Compound & Method & Remark & Shift in threshold voltage [V] \\
\hline
a-SiO2/a-HfO2 (oxide layer: 75% Gd + 25% Sm) & ML-DFT-r2SCAN & a learned potential made the glass; this method failed a lab check; the HfO2 is largely crystalline & -0.46 \\
a-SiO2/a-HfO2 (oxide layer: 50% Mg + 50% In) & ML-DFT-r2SCAN & a learned potential made the glass; this method failed a lab check; the HfO2 is largely crystalline & -0.26 \\
a-SiO2/a-HfO2 (oxide layer: 75% La + 25% Ti) & ML-DFT-r2SCAN & a learned potential made the glass; this method failed a lab check; the HfO2 is largely crystalline & -0.50 \\
a-SiO2/a-HfO2 (oxide layer: 75% Sn + 25% Ta) & ML-DFT-r2SCAN & a learned potential made the glass; this method failed a lab check; the HfO2 is largely crystalline & -0.09 \\
amorphous SiO2/HfO2 with an oxide layer of 75% Be and 25% Ta & ML-DFT-r2SCAN & a learned potential made the glass; this method failed a lab check; the HfO2 is largely crystalline & 0.10 \\
a-SiO2/a-HfO2 (oxide layer: 50% Cs + 50% Hg) & ML-DFT-r2SCAN & a learned potential made the glass; this method failed a lab check; the HfO2 is largely crystalline & -1.66 \\
a-SiO2/a-HfO2 (oxide layer: 75% Dy + 25% Sr) & ML-DFT-r2SCAN & a learned potential made the glass; this method failed a lab check; the HfO2 is largely crystalline & -0.62 \\
a-SiO2/a-HfO2 (oxide layer: 75% Rb + 25% Gd) & ML-DFT-r2SCAN & a learned potential made the glass; this method failed a lab check; the HfO2 is largely crystalline & -1.72 \\
amorphous SiO2/HfO2 with an oxide layer of 75% Pa and 25% Yb & ML-DFT-r2SCAN & a learned potential made the glass; this method failed a lab check; the HfO2 is largely crystalline & -0.13 \\
amorphous SiO2/HfO2 with an oxide layer of 75% Ho and 25% Sm & ML-DFT-r2SCAN & a learned potential made the glass; this method failed a lab check; the HfO2 is largely crystalline & -0.38 \\
a-SiO2/a-HfO2 (oxide layer: 75% Ca + 25% Zr) & ML-DFT-r2SCAN & a learned potential made the glass; this method failed a lab check; the HfO2 is largely crystalline & -0.69 \\
a-SiO2/a-HfO2 (oxide layer: 50% Ac + 50% Zr) & ML-DFT-r2SCAN & a learned potential made the glass; this method failed a lab check; the HfO2 is largely crystalline & -0.41 \\